Machine-learning estimates, not calculations

At the ML-r2SCAN+rVV10 level, the body-centered cubic Nb(111)/D03 Fe3Si(111) interface shows a work of separation of 4.67 J/m².